formula; symmetry; case; theory; remark; result
Sc5InFe2Co3Pd5; P4/mmm; -; ML-r²SCAN; -; R at λ = 633 nm 53.0 %
KHoTe2; P-421m, #113; -; ML-r2SCAN+rVV10; -; vibrational contribution to the free energy at 1000 K -525 meV/atom
rock-salt KF; -; -; ML-r2SCAN shifted to the HSE06 gap; -; maximum theoretical PV efficiency for a 0.5-micrometer-thick absorber (direct absorption only) 0.0 %
MgCuAs2O7; P-1, #2; -; ML-r2SCAN shifted to the HSE06 gap; -; Abbe number 40.5
Ca3PdLa4; P4/mmm, #123; -; ML-r²SCAN; -; R at λ = 633 nm 62.7 %
Au2Ir3La2; C2/m, #12; -; ML-r²SCAN; -; R at λ = 633 nm 55.3 %
hexagonal MgB2(10-11)/cubic TiN(100) junction; -; -; ML-r2SCAN+rVV10; -; Φ(MgB2) − Φ(TiN) 0.90 eV
KBr; Cmcm, #63; -; ML-r2SCAN+rVV10 shifted to the HSE06 gap; -; Δn at 589 nm 0.0049
AlGaCaSe4; P4/nbm, #125; 300 K; ML-r2SCAN+rVV10; -; median lifetime of the phonons responsible for heat conduction 8.5 ps
Zn7Pt4Sr3; C2/m, #12; -; ML-r²SCAN; -; interband imaginary permittivity ε″ at 0.75 eV 54
Pt2PdTi8; Immm, #71; -; ML-r²SCAN; -; interband imaginary permittivity ε″ at 0.75 eV 54
V4Ti5Ta2; C2/m, #12; -; ML-r²SCAN; -; E_coh (SOC) 5.11 eV atom⁻¹
Cs2TlYSe4; I-4; -; ML-HSE06; -; estimated band-gap energy (incl. SOC) 2.17 eV
BaV2As4O14; P-1, #2; -; ML-r2SCAN+U; -; max. phononic bandgap width 124 cm^-1
Mn4AgSbTe3; Cm, #8; -; ML-r2SCAN+rVV10; -; saturation magnetic polarisation Js 0.002 T
Be4Mn9Zn8; P1, #1; -; ML-PBEsol; -; total DOS at the Fermi energy 0.62 per eV per atom
IrTiBO; Amm2, #38; -; ML-r²SCAN; -; VLT (10 nm film) 23.3 %
SrGa2O4; P21/c; Au on Sr's site, in the growth that favours it most; ML-r2SCAN with HSE06 band edges; further charges may be stable; defect formation energy at the valence band maximum (q = +2) 0.26 eV
RbCoO2; I-42d; -; ML-r2SCAN+U and HSE06; -; square of the largest thickness-shear coupling factor k 18.4 %
FeLi6S4; P63mc, #186; -; ML-r2SCAN shifted to the HSE06 gap; -; Δn at 589 nm 0.046
Gd2Li2Ra2B2S9; I41/acd, #142; 300 K; ML-r²SCAN; -; v_median of heat-carrying phonons 2.07 km/s
ZnIrCa3; Pmmn, #59; -; ML-r²SCAN; -; R at λ = 550 nm 49.5 %
RhLiCs2Cl6; P-3m1, #164; -; ML-r2SCAN+rVV10; -; E_coh (SOC) 3.46 eV atom⁻¹
BaAcAlS4; P21/m; -; ML-r²SCAN; -; estimated lowest direct energy gap with spin–orbit effects 2.60 eV
MoTi5B4C2N2; R-3m, #166; -; ML-r²SCAN; -; R at λ = 550 nm 49.3 %
AuY2Ge3; Fmmm, #69; -; ML-r²SCAN; -; R at λ = 633 nm 55.4 %
CoFeAl9; R-3m, #166; -; ML-r²SCAN; -; universal elastic anisotropy index 0.65
In6H14SeS; P-3m1, #164; -; ML-r2SCAN+SOC; -; spin splitting of the valence band 0.00 meV
Sn2CaRa3O6; P-3m1, #164; -; ML-r²SCAN; -; m* of holes parallel to the (001) plane 0.77 m_0
Sn4As9Ru6Se4; P1, #1; -; ML-r2SCAN+rVV10; -; saturation magnetic polarisation Js 0.012 T
PtCa2; Cc, #9; -; ML-r2SCAN+rVV10; -; specific heat at constant volume at 298 K 0.260 J/g·K
Ga0.4375Al0.5625As/Si0.09375Ge0.8125Sn0.09375 heterostructure, strained to Si0.9375Sn0.0625 (001); -; -; ML-HSE06+SOC; -; estimated band gap Eg of Al0.5625Ga0.4375As 1.62 eV